junction between Cd$_{0.3125}$Mg$_{0.6875}$S and Si$_{0.5}$Ge$_{0.5}$, strained to In$_{0.482}$Al$_{0.518}$As (110); ML-HSE06+SOC (remark: this method failed a lab check); valence band step from Si$_{0.5}$Ge$_{0.5}$ to Cd$_{0.3125}$Mg$_{0.6875}$S: -2.27 eV
Zn0.1875Cd0.8125Se/Si0.65625Ge0.25Sn0.09375 on GaAs(110); ML-HSE06+SOC (remark: this method failed a lab check); valence band step from Si$_{0.65625}$Ge$_{0.25}$Sn$_{0.09375}$ to Zn$_{0.1875}$Cd$_{0.8125}$Se: -0.86 eV
junction between In$_{0.1875}$Al$_{0.75}$Ga$_{0.0625}$As and In$_{0.5625}$Al$_{0.4375}$P, strained to In$_{0.125}$Al$_{0.875}$As (001); ML-HSE06+SOC (remark: this method failed a lab check); valence band step from In$_{0.5625}$Al$_{0.4375}$P to In$_{0.1875}$Al$_{0.75}$Ga$_{0.0625}$As: 0.32 eV
junction between InAs and In$_{0.1875}$Al$_{0.6875}$Ga$_{0.125}$Sb, strained to InP (001); ML-HSE06+SOC (remark: this method failed a lab check); valence band step from In$_{0.1875}$Al$_{0.6875}$Ga$_{0.125}$Sb to InAs: -0.52 eV
junction between In$_{0.25}$Ga$_{0.75}$P and GaAs, strained to In$_{0.125}$Al$_{0.875}$As (001); ML-HSE06+SOC (remark: this method failed a lab check); valence band step from GaAs to In$_{0.25}$Ga$_{0.75}$P: -0.35 eV
CdTe/MgS0.4375Te0.5625 on Zn0.5Cd0.3125Mg0.1875Te(001); ML-HSE06+SOC (remark: this method failed a lab check); valence band step from MgS$_{0.4375}$Te$_{0.5625}$ to CdTe: 0.90 eV
junction between InAs$_{0.9375}$P$_{0.0625}$ and AlAs$_{0.125}$Sb$_{0.875}$, strained to InP (110); ML-HSE06+SOC (remark: this method failed a lab check); valence band step from AlAs$_{0.125}$Sb$_{0.875}$ to InAs$_{0.9375}$P$_{0.0625}$: -0.24 eV
junction between AlAs$_{0.6875}$P$_{0.3125}$ and GaAs$_{0.625}$Sb$_{0.375}$, strained to InAs (001); ML-HSE06+SOC (remark: this method failed a lab check); valence band step from GaAs$_{0.625}$Sb$_{0.375}$ to AlAs$_{0.6875}$P$_{0.3125}$: -0.73 eV
junction between Al$_{0.5}$Ga$_{0.5}$As and Si$_{0.96875}$Sn$_{0.03125}$, strained to Si$_{0.21875}$Ge$_{0.78125}$ (110); ML-HSE06+SOC (remark: this method failed a lab check); valence band step from Si$_{0.96875}$Sn$_{0.03125}$ to Al$_{0.5}$Ga$_{0.5}$As: -0.18 eV
junction between In$_{0.5}$Al$_{0.5}$Sb and In$_{0.1875}$Al$_{0.8125}$Sb, strained to In$_{0.75}$Ga$_{0.25}$Sb (001); ML-HSE06+SOC (remark: this method failed a lab check); valence band step from In$_{0.1875}$Al$_{0.8125}$Sb to In$_{0.5}$Al$_{0.5}$Sb: 0.05 eV
junction between InAs and Zn$_{0.125}$Cd$_{0.1875}$Mg$_{0.6875}$Se, strained to InP (001); ML-HSE06+SOC (remark: this method failed a lab check); valence band step from Zn$_{0.125}$Cd$_{0.1875}$Mg$_{0.6875}$Se to InAs: 1.57 eV
junction between Si$_{0.96875}$Sn$_{0.03125}$ and Ge$_{0.9375}$Sn$_{0.0625}$, strained to Ge (001); ML-HSE06+SOC (remark: this method failed a lab check); valence band step from Ge$_{0.9375}$Sn$_{0.0625}$ to Si$_{0.96875}$Sn$_{0.03125}$: -0.62 eV
junction between Si$_{0.0625}$Ge$_{0.9375}$ and Ge, strained to GaAs (001); ML-HSE06+SOC (remark: this method failed a lab check); valence band step from Ge to Si$_{0.0625}$Ge$_{0.9375}$: -0.06 eV
junction between GaAs$_{0.0625}$P$_{0.9375}$ and Al$_{0.25}$Ga$_{0.75}$As$_{0.875}$P$_{0.125}$, strained to GaAs (001); ML-HSE06+SOC (remark: this method failed a lab check); valence band step from Al$_{0.25}$Ga$_{0.75}$As$_{0.875}$P$_{0.125}$ to GaAs$_{0.0625}$P$_{0.9375}$: -0.07 eV
junction between In$_{0.6875}$Ga$_{0.3125}$As and GaSb, strained to In$_{0.375}$Ga$_{0.625}$As (001); ML-HSE06+SOC (remark: this method failed a lab check); valence band step from GaSb to In$_{0.6875}$Ga$_{0.3125}$As: -0.80 eV
Hg0.25Mg0.75Se0.75Te0.25/Al0.3125Ga0.6875As on GaSb(110); ML-HSE06+SOC (remark: this method failed a lab check); valence band step from Al$_{0.3125}$Ga$_{0.6875}$As to Hg$_{0.25}$Mg$_{0.75}$Se$_{0.75}$Te$_{0.25}$: -1.00 eV
junction between AlAs and Si$_{0.8125}$Ge$_{0.1875}$, strained to In$_{0.25}$Ga$_{0.75}$As (001); ML-HSE06+SOC (remark: this method failed a lab check); valence band step from Si$_{0.8125}$Ge$_{0.1875}$ to AlAs: -0.62 eV
junction between Al$_{0.9375}$Ga$_{0.0625}$As$_{0.4375}$Sb$_{0.5625}$ and InP, strained to InP (110); ML-HSE06+SOC (remark: this method failed a lab check); valence band step from InP to Al$_{0.9375}$Ga$_{0.0625}$As$_{0.4375}$Sb$_{0.5625}$: 0.55 eV
In0.1875Al0.625Ga0.1875As/MgSe0.9375Te0.0625 on InP(001); ML-HSE06+SOC (remark: this method failed a lab check); valence band step from MgSe$_{0.9375}$Te$_{0.0625}$ to In$_{0.1875}$Al$_{0.625}$Ga$_{0.1875}$As: 1.34 eV
junction between AlAs$_{0.9375}$Sb$_{0.0625}$ and AlAs$_{0.8125}$P$_{0.1875}$, strained to InAs (001); ML-HSE06+SOC (remark: this method failed a lab check); valence band step from AlAs$_{0.8125}$P$_{0.1875}$ to AlAs$_{0.9375}$Sb$_{0.0625}$: 0.10 eV
junction between In$_{0.4375}$Ga$_{0.5625}$As and In$_{0.375}$Al$_{0.625}$As$_{0.5}$Sb$_{0.5}$, strained to In$_{0.375}$Ga$_{0.625}$As (001); ML-HSE06+SOC (remark: this method failed a lab check); valence band step from In$_{0.375}$Al$_{0.625}$As$_{0.5}$Sb$_{0.5}$ to In$_{0.4375}$Ga$_{0.5625}$As: -0.33 eV
junction between In$_{0.375}$Al$_{0.5625}$Ga$_{0.0625}$As and In$_{0.5}$Al$_{0.5}$As, strained to GaAs (001); ML-HSE06+SOC (remark: this method failed a lab check); valence band step from In$_{0.5}$Al$_{0.5}$As to In$_{0.375}$Al$_{0.5625}$Ga$_{0.0625}$As: -0.05 eV
Zn0.0625Cd0.9375Se/Al0.3125Ga0.6875As0.6875P0.3125 on GaAs(001); ML-HSE06+SOC (remark: this method failed a lab check); valence band step from Al$_{0.3125}$Ga$_{0.6875}$As$_{0.6875}$P$_{0.3125}$ to Zn$_{0.0625}$Cd$_{0.9375}$Se: -0.40 eV
junction between Zn$_{0.1875}$Cd$_{0.8125}$Se and Al$_{0.375}$Ga$_{0.625}$Sb, strained to In$_{0.5}$Al$_{0.5}$As (001); ML-HSE06+SOC (remark: this method failed a lab check); valence band step from Al$_{0.375}$Ga$_{0.625}$Sb to Zn$_{0.1875}$Cd$_{0.8125}$Se: -1.51 eV